Properties predicted by machine learning for real and hypothetical materials:

According to ML-r2SCAN meta-GGA, Cs2HgGeO4 in #82 has a static εr of 11.0.